Machine-learning estimates for known or invented materials (not calculations):

- YZrNbO6 (space group P2/m): ML-PBE0 electronic part of the relative permittivity (ε_el) 4.31
- CoGaRhO4 (space group P4122): ML-HSE06 electronic part of the relative permittivity (ε_el) 4.87